* C2H3P5O2 (P-3): ML-r2SCAN+rVV10 conduction-band effective mass 1.48 m_0
* ZrBiAs3Pb2O11 (P21/m): ML-HSE estimated E_gap 4.16 eV
* a-B32W30Al20Ni18: ML-r²SCAN (remark: a learned potential made the glass) formation energy -0.07 eV per atom
* non-crystalline ZnO/SnO2/Ga2O3-doped In2O3 (5.7 mol% ZnO, 3.8 mol% SnO2 and 1 mol% Ga2O3): ML-r2SCAN+rVV10 (remark: a learned potential made the glass) formation energy -1.76 eV per atom
* non-crystalline SiO2-Y2O3-SrO (22 mol% Y2O3 and 7.3 mol% SrO, balance SiO2): ML-HSE (remark: a learned potential made the glass) estimated energy gap including band tails 5.72 eV
* Ti10Ag6C (P-31m), one silver and one titanium atom with their lattice sites swapped, charge: 0: ML-r²SCAN E_f (close antisite pair) 0.85 eV
* non-crystalline N31Ta28Zr22H19 (density 2.616 g/cm³): ML-r2SCAN+rVV10 (remark: a learned potential made the glass) Young's modulus 225 GPa
* Rb2Cu2SeS (Amm2), Cl on S's site: ML-HSE (remark: further charges may be stable) trap level Et − Ev (+/0) 1.59 eV
* amorphous Sn37Zn26Ga24Al13 oxide: ML-r²SCAN (remark: a learned potential made the glass) ε(0) 13.1
* Cu24Al7Sb (Imm2), (110) slab: ML-r²SCAN specific surface energy 1.43 J m-2
* Cd2TeS (Pmc21): ML-r2SCAN+rVV10 αV/3 at 300 K 4.1 10⁻⁶/K
* Au7As10I (P-31m): ML-r²SCAN conduction-band effective mass 0.213 m_0
* Sb2Te3 monolayer contacted by Pd(110): ML-r2SCAN+rVV10 energy per unit area to separate the interface into unrelaxed slabs 2.59 J m-2
* CaYbI4 (P63mc): ML-r2SCAN+rVV10 hole effective mass 45 m_0
* BiOBr monolayer contacted by RhTe2: ML-r2SCAN+rVV10 with HSE06 band edges (remark: this method failed a lab check) electron barrier height 0.23 eV
* junction between In0.125Ga0.875As0.875P0.125 and AlSb0.25As0.75, coherently strained to (001)-oriented AlAs: ML-HSE06 with spin–orbit coupling (remark: this method failed a lab check) valence-band offset (In0.125Ga0.875As0.875P0.125 minus AlAs0.75Sb0.25) 0.06 eV
* amorphous SiO2/HfO2 with an oxide layer of 75% Sc and 25% Na: ML-r²SCAN (remark: a learned potential made the glass; this method failed a lab check; the HfO2 is largely crystalline) threshold-voltage change (ΔVTH) -0.622 V
* Gd6BiCl12 (Pmmn): ML-r²SCAN (remark: without LO-TO splitting) highest optical phonon frequency at Γ 258 1/cm
* Fr2LiSbCl6 (Imm2): ML-r2SCAN+rVV10 conduction-band effective mass 0.91 m_0
* GdPSe (Pnma), (001) slab: ML-r²SCAN specific surface energy 0.44 J m-2
* GaP (F-43m), N on P's site: ML-DD-RSH-CAM (remark: further charges may be stable) trap level Et − Ev (0/-) 2.19 eV
* MgTl2Ga2HgSe8 (P-1), Mg-site vacancy (VMg): ML-r2SCAN+rVV10 with HSE06 band edges (remark: further charges may be stable) trap level Et − Ev (0/-) 0.57 eV
* P-3m1 Pd3P2S8(0001) with a Pm-3m RuAl(110) overlayer: ML-r2SCAN+rVV10 with HSE06 band edges (remark: this method failed a lab check) electron barrier height 0.86 eV
* non-crystalline ZrO2-TiO2-La2O3 (41.9 mol% TiO2 and 4.7 mol% La2O3, balance ZrO2): ML-r2SCAN+rVV10 (remark: a learned potential made the glass) Young's modulus 126 GPa